Fm-3m NaCl(100) on Cmc21 BaMgF4(010) by ML-r²SCAN+rVV10 with HSE06 band edges → valence band offset (NaCl relative to BaMgF4) 2.66 eV
film of BaSnO3(100) (Pm-3m) on CuGaO2(01-12) (R-3m) by ML-r²SCAN+rVV10 with HSE06 band edges → valence band offset (BaSnO3 relative to CuGaO2) -2.01 eV
film of KZnF3(110) (Pm-3m) on ZrO2(001) (P4_2/nmc) by ML-r²SCAN+rVV10 with HSE06 band edges → valence band offset (KZnF3 relative to ZrO2) -0.83 eV
film of SnWO4(010) (Pnna) on TmOI(001) (P4/nmm) by ML-r²SCAN+rVV10 with HSE06 band edges (remark: 4f levels left out) → valence band offset (SnWO4 relative to TmOI) 1.16 eV
Fm-3m KF(100) on P42/mnm TiO2(110) by ML-r²SCAN+rVV10 with HSE06 band edges → valence band offset (KF relative to TiO2) -1.27 eV
Pa-3 MgTe2(110) on P42/nmc ZrO2(001) by ML-r²SCAN+rVV10 with HSE06 band edges → valence band offset (MgTe2 relative to ZrO2) 3.74 eV
film of AgGaS2(101) (I-42d) on MnTe(10-12) (P6_3/mmc) by ML-r²SCAN+rVV10 with HSE06 band edges → valence band offset (AgGaS2 relative to MnTe) -1.18 eV
film of HgI2(001) (P4_2/nmc) on CuAlS2(11-20) (P3m1) by ML-r²SCAN+rVV10 with HSE06 band edges → valence band offset (HgI2 relative to CuAlS2) -0.85 eV
R-3m RbSmSe2(10-14) on I41/amd TaBO4(110) by ML-r²SCAN+rVV10 with HSE06 band edges (remark: 4f levels left out) → valence band offset (RbSmSe2 relative to TaBO4) 3.74 eV
film of MoS2(0001) (P6_3/mmc) on Nd2O2Se(0001) (P-3m1), fit 2 by ML-r²SCAN+rVV10 with HSE06 band edges (remark: 4f levels left out) → valence band offset (MoS2 relative to Nd2O2Se) -0.58 eV
Cmc21 BaZnF4(110) on F-43m GaAs(110) by ML-r²SCAN+rVV10 with HSE06 band edges → valence band offset (BaZnF4 relative to GaAs) -4.55 eV
R-3 BaSnF6(01-12) on P4/nmm NdOCl(001) by ML-r²SCAN+rVV10 with HSE06 band edges (remark: 4f levels left out) → valence band offset (BaSnF6 relative to NdOCl) -3.39 eV
film of PbS(100) (Fm-3m) on HfO2(110) (Fm-3m) by ML-r²SCAN+rVV10 with HSE06 band edges → valence band offset (PbS relative to HfO2) 2.57 eV
film of Ba2OTe(001) (P4/nmm) on ZrO2(001) (P4_2/nmc) by ML-r²SCAN+rVV10 with HSE06 band edges → valence band offset (Ba2OTe relative to ZrO2) 3.62 eV
film of CaI2(0001) (P-3m1) on Sb2TeSe2(0001) (R3m) by ML-r²SCAN+rVV10 with HSE06 band edges → valence band offset (CaI2 relative to Sb2TeSe2) -1.88 eV
film of CdS(10-10) (P6_3mc) on CdSe(11-20) (P6_3mc), fit 3 by ML-r²SCAN+rVV10 with HSE06 band edges → valence band offset (CdS relative to CdSe) -0.44 eV
film of ZnGeP2(100) (I-42d) on CaNb2O6(100) (Pbcn) by ML-r²SCAN+rVV10 with HSE06 band edges → valence band offset (ZnGeP2 relative to CaNb2O6) 2.64 eV
film of Ge(110) (Fd-3m) on SnO2(100) (P4_2/mnm), fit 2 by ML-r²SCAN+rVV10 with HSE06 band edges → valence band offset (Ge relative to SnO2) 3.35 eV
film of GdAlO3(100) (Pnma) on Ge(100) (Fd-3m) by ML-r²SCAN+rVV10 with HSE06 band edges (remark: 4f levels left out) → valence band offset (GdAlO3 relative to Ge) -4.20 eV
film of SrTe(100) (Fm-3m) on CuInS2(101) (I-42d) by ML-r²SCAN+rVV10 with HSE06 band edges → valence band offset (SrTe relative to CuInS2) 0.09 eV
F-43m GaN(100) on F-43m CdTe(110) by ML-r²SCAN+rVV10 with HSE06 band edges → valence band offset (GaN relative to CdTe) -1.41 eV
film of SrAl4O7(100) (C2/c) on Ge(110) (Fd-3m), fit 2 by ML-r²SCAN+rVV10 with HSE06 band edges → valence band offset (SrAl4O7 relative to Ge) -3.44 eV
P42/ncm AuBr(001) on I4/mmm XeF2(101) by ML-r²SCAN+rVV10 with HSE06 band edges → valence band offset (AuBr relative to XeF2) 2.58 eV
film of CdCN2(01-12) (R-3m) on ZnSiO3(110) (C2/c) by ML-r²SCAN+rVV10 with HSE06 band edges → valence band offset (CdCN2 relative to ZnSiO3) 2.22 eV
P42/mnm SnO2(101) on Cmc21 Sr2Nb2O7(010) by ML-r²SCAN+rVV10 with HSE06 band edges → valence band offset (SnO2 relative to Sr2Nb2O7) -0.03 eV
Pnma GdAlO3(100) on P4/nmm BaHBr(001) by ML-r²SCAN+rVV10 with HSE06 band edges (remark: 4f levels left out) → valence band offset (GdAlO3 relative to BaHBr) -1.57 eV
Fm-3m BaF2(110) on I-42d ZnSnAs2(110), fit 2 by ML-r²SCAN+rVV10 with HSE06 band edges → valence band offset (BaF2 relative to ZnSnAs2) -5.30 eV
film of PbS(100) (Fm-3m) on NaH(100) (Fm-3m) by ML-r²SCAN+rVV10 with HSE06 band edges → valence band offset (PbS relative to NaH) 1.65 eV
Fm-3m KCl(110) on P-4m2 AlInP2(112) [zincblende (110)] by ML-r²SCAN+rVV10 with HSE06 band edges → valence band offset (KCl relative to AlInP2) -3.39 eV
film of ZnSiN2(010) (Pna2_1) on InP(100) (F-43m) by ML-r²SCAN+rVV10 with HSE06 band edges → valence band offset (ZnSiN2 relative to InP) -1.37 eV
P-3m1 CaI2(0001) on F-43m GaAs(100), fit 2 by ML-r²SCAN+rVV10 with HSE06 band edges → valence band offset (CaI2 relative to GaAs) -2.52 eV
film of ZnTe(110) (F-43m) on SiC(100) (F-43m), fit 2 by ML-r²SCAN+rVV10 with HSE06 band edges → valence band offset (ZnTe relative to SiC) 0.91 eV